P3O6I in R-3m by ML-r2SCAN meta-GGA -> estimated energy band gap 4.11 eV
MnPd7As2 in I4/mmm, no. 139, (001)-oriented surface by ML-r2SCAN meta-GGA -> vacuum work function 4.96 eV
amorphous Y40Al39Nb21 oxide by an ML model of a learned potential -> mass density (ρ) 4.59 g cm⁻³
Y21Hf3Mg24Ag8C16 in P-62m, no. 189 by ML-r2SCAN meta-GGA -> incompressibility 74 GPa
amorphous Si–Se–S (13 at.% Si, 74 at.% Se and 13 at.% S) by ML-HSE06 hybrid DFT (remark: a learned potential made the glass) -> estimated electronic gap not counting tail states 2.47 eV
amorphous Ge–Te–Se (48 at.% Ge, 26 at.% Te and 26 at.% Se) by an ML model of a learned potential -> mass density (ρ) 5.03 g cm⁻³
CaCu2Te2 in I4/mmm, no. 139, (001)-oriented surface by ML-r2SCAN meta-GGA -> E_vac − E_VBM 3.29 eV
SnSe(010) (Cmcm)/Ba3V2O8(01-12) (R-3m) interface by ML-r2SCAN+rVV10 with HSE06 band edges -> ΔE_v (SnSe relative to Ba3V2O8) 3.66 eV